Properties predicted by machine learning.

With ML-DFT (r2SCAN), we obtain for La24Zr6Co2Rh7 in Pmmn an energy of the lowest-lying plasmon of 10.9 eV.